Surrogate-model predictions

baddeleyite-type hafnium dioxide, V_O-Niᵢ complex by surrogate HSE (remark: shallow levels aren't counted) → (4+/3+) thermodynamic transition level below the conduction band edge 4.04 eV
tetragonal zirconium oxide [No. 137], migration of the Ca_Zr–V_Zr pair, charge state -6 by surrogate r²SCAN → migration barrier 2.88 eV
α-Al2O3 [R-3c], P on O's site next to Ti on Al's site by ML-estimated HSE → binding energy of the complex (P_O′ + Ti_Al• ⇌ (P_O–Ti_Al)×, energy cost of separating the pair) 1.62 eV
4H-silicon carbide, As_Si-K_Si complex by ML-predicted HSE → binding energy of the complex (As_Si• + K_Si• ⇌ (As_Si–K_Si)••, energy cost of separating the pair) -0.1 eV
beta-gallia [No. 12], Mo_Ga-Nb_Ga complex by ML-estimated HSE → binding energy of the complex (neutral defects, energy cost of separating the pair) 0.15 eV
ZrSiO4 [I41/amd], P on Si's site next to Sb on Zr's site by ML-predicted HSE (remark: shallow levels aren't counted) → (2+/0) thermodynamic transition level above the valence band edge 3.78 eV
hexagonal gallium(III) nitride, Zn_Ga-Coᵢ complex by estimated HSE (remark: shallow levels aren't counted) → (2+/+) thermodynamic transition level above the valence band edge 0.53 eV
diamond-cubic Ge [Fd-3m], vacancy of Ge next to interstitial K by ML-predicted HSE → binding energy of the complex (V_Ge′′′ + Kᵢ• ⇌ (V_Ge–Kᵢ)′′, energy cost of separating the pair) 1.39 eV
c-boron nitride, La_B-Li_B complex by ML-estimated HSE → binding energy of the complex (neutral defects, energy cost of separating the pair) 2.34 eV
wurtzite zinc(II) oxide, Cd_Zn-Na_Zn complex by ML-HSE → binding energy of the complex (EF at the CBM, energy cost of separating the pair) -0.01 eV
wurtzite AlN [P63mc], Cl on N's site next to interstitial Na by ML-estimated HSE → binding energy of the complex (Cl_N× + Naᵢ• + e⁻ ⇌ (Cl_N–Naᵢ)×, energy cost of separating the pair) 0.99 eV
HfZrO4 [Pc], interstitial Co next to interstitial Cr, an ordered alloy by surrogate HSE (remark: shallow levels aren't counted) → (6+/5+) thermodynamic transition level above the valence band edge 1.16 eV
zinc-blende gallium(III) phosphide, Nb_Ga-Sn_Ga complex by ML-predicted HSE → binding energy of the complex (Nb_Ga• + Sn_Ga• ⇌ (Nb_Ga–Sn_Ga)••, energy cost of separating the pair) -0.23 eV
β-silicon nitride, Zr_Si-Cᵢ complex by surrogate HSE (remark: shallow levels aren't counted) → (0/-) thermodynamic transition level above the valence band edge 3.25 eV
α-quartz germanium oxide [No. 152], Al_Ge-Cl_O complex by ML-estimated HSE (remark: shallow levels aren't counted) → (2+/+) thermodynamic transition level above the valence band edge 0.09 eV
rutile TiO2 [P42/mnm], interstitial C next to interstitial Mn by ML-HSE → binding energy of the complex (Cᵢ• + Mnᵢ•• ⇌ (Cᵢ–Mnᵢ)•••, energy cost of separating the pair) 0.63 eV